Surrogate-model predictions

## Pnma GdScO3(001) on Fd-3m Ge(100)
ML-estimated r2SCAN+rVV10 results
work of separation: 1.22 J/m^2

## hexagonal Nb5N6(0001)/orthorhombic BaCO3(100) interface
ML-estimated r2SCAN+rVV10 results
remark: this method failed a lab check: work of separation
work of separation: 1.5 J/m^2

## C15 MgCu2(111)/hexagonal Zn(0001) interface
ML-estimated r2SCAN+rVV10 results
work of separation: 2.46 J/m^2

## rutile IrO2(100)/tetragonal Sr2Nb5O9(001) interface
ML-estimated r2SCAN+rVV10 results
work of separation: 2.44 J/m^2

## tetragonal CdZnTe2(100) [zincblende (110)]/cubic CuI(100) interface
ML-estimated r2SCAN+rVV10 results
work of separation: 0.31 J/m^2

## hexagonal VB2(10-11)/cubic V3Sn(110) interface
ML-estimated r2SCAN+rVV10 results
work of separation: 5.25 J/m^2

## cubic NaCl(100)/orthorhombic Pb2OClF(111) interface
ML-estimated r2SCAN+rVV10 results
work of separation: 0.31 J/m^2

## bcc Nb(100)/cubic Co2MnSi(111) interface
ML-estimated r2SCAN+rVV10 results
work of separation: 4.94 J/m^2

## monoclinic Pt3Si(10-1)/hexagonal NbN(10-11) interface
ML-estimated r2SCAN+rVV10 results
work of separation: 4.15 J/m^2

## hexagonal Zn(0001)/cubic LuMg(111) interface
ML-estimated r2SCAN+rVV10 results
work of separation: 2.35 J/m^2

## cubic Sc3InN(110)/cubic ZrN(100) interface
ML-estimated r2SCAN+rVV10 results
work of separation: 1.77 J/m^2

## delafossite PtCoO2(11-20)/body-centered tetragonal In(101) interface
ML-estimated r2SCAN+rVV10 results
work of separation: 2.14 J/m^2

## orthorhombic PtF4(100)/SiO2(101) (P4_12_12) interface
ML-estimated r2SCAN+rVV10 results
work of separation: 2.37 J/m^2

## Ce(001) on N-ended Ta2N(−12−11) (ε-Fe2N structure)
ML-estimated r2SCAN+rVV10 results
remark: this method has passed no lab check, and failed one on pairs that react
work of separation: 2.98 J/m^2

## B2 TbMg(100)/rock-salt HoS(100) interface
ML-estimated r2SCAN+rVV10 results
work of separation: 1.94 J/m^2

## cubic CuI(100)/rhombohedral LaCuO2(01-12) interface
ML-estimated r2SCAN+rVV10 results
work of separation: 0.61 J/m^2

## P42/mnm TaO2(100) on Fm-3m Cs2PbCl6(111)
ML-estimated r2SCAN+rVV10 results
remark: this method failed a lab check: work of separation
work of separation: 0.28 J/m^2

## P63/mmc Dy(0001) on Pmmn Cu3Sn(021)
ML-estimated r2SCAN+rVV10 results
work of separation: 2.66 J/m^2

## Au(001) on top of AlF3(11−20) (rhombohedral trifluoride type)
ML-estimated r2SCAN+rVV10 results
remark: this method failed a lab check: a work of adhesion's change between two substrates
work of separation: 0.29 J/m^2

## hexagonal WN(10-10)/cubic BAs(111)B interface
ML-estimated r2SCAN+rVV10 results
remark: this method failed a lab check: work of separation
work of separation: 1.06 J/m^2

## Pm-3m NbRh3(100) on Pnma IrGe(011)
ML-estimated r2SCAN+rVV10 results
work of separation: 3.81 J/m^2

## SiO2(100) (P4_12_12)/rhombohedral B(11-20) interface
ML-estimated r2SCAN+rVV10 results
work of separation: 3.02 J/m^2

## Pm-3m HoHg(100) on Fm-3m SrSe(100)
ML-estimated r2SCAN+rVV10 results
remark: this method failed a lab check: work of separation
work of separation: 1 J/m^2

## Im-3m Li(110) on Cmce CoGe2(110)
ML-estimated r2SCAN+rVV10 results
work of separation: 2.15 J/m^2

## L21 Co2FeAl(100)/tetragonal Zr5Te4(100) interface
ML-estimated r2SCAN+rVV10 results
work of separation: 2.42 J/m^2

## hexagonal MoC(11-20)/CsCl-type SmRh(100) interface
ML-estimated r2SCAN+rVV10 results
work of separation: 4.16 J/m^2

## hexagonal VB2(10-11)/δ-Ni2Si(101) interface
ML-estimated r2SCAN+rVV10 results
work of separation: 3.56 J/m^2

## monoclinic VS4(11-1)/cubic InSb(111)A interface
ML-estimated r2SCAN+rVV10 results
work of separation: 0.39 J/m^2

## P63/mmc Ti(10-10) on P42/mnm CrO2(110)
ML-estimated r2SCAN+rVV10 results
work of separation: 6.08 J/m^2

## Fm-3m ZrC(100) on C2/m Y2Si2O7(110)
ML-estimated r2SCAN+rVV10 results
remark: this method failed a lab check: work of separation
work of separation: 1.49 J/m^2

## tetragonal Ta2Se(001)/rhombohedral ZnSnF6(11-20) interface
ML-estimated r2SCAN+rVV10 results
remark: this method failed a lab check: work of separation
work of separation: 0.47 J/m^2

## P-3m1 Ag2F(10-10) on I-42d MgSiAs2(101)
ML-estimated r2SCAN+rVV10 results
remark: this method failed a lab check: work of separation
work of separation: 1.82 J/m^2